# Surrogate-model predictions for materials that may not exist

| crystal | symmetry | case | method | remark | result |
|---|---|---|---|---|---|
| Zr₂AuZn | #139 | - | ML-r2SCAN meta-GGA | - | interband ε2 (0.75 eV) 51 |
| Be₂Sn₂AsP₃ | #5 | 300 K | ML-r2SCAN meta-GGA | - | median speed (heat carriers) 2.9 km/s |
| AlInIr₅Pt₅ | #38 | - | ML-r2SCAN meta-GGA | - | bulk over shear modulus 2.6 |
| Zr₃₂BO₂₄N₇ | #47 | - | ML-r2SCAN meta-GGA | - | magnetic moment 0.00 μB/atom |
| Y3Al5PdO14 | P321 | - | ML-r2SCAN meta-GGA | - | distance to the next conduction band 0.0 eV |
| VCu₄Mg₂Al | #166 | - | ML-r2SCAN meta-GGA | - | resistivity times mean free path 23 ×10⁻¹⁶ Ω m² |
| TlLiTe | Pnma | Pt on Te's site, in the growth that favours it most | ML-r2SCAN+rVV10 with HSE06 band edges | further charges may be stable | formation energy with Fermi level at valence band top (charge +1) 1.6 eV |
| diphosphorus trioxide | #14 | - | ML-r2SCAN and r2SCAN+rVV10 | - | refractive index 1.8 |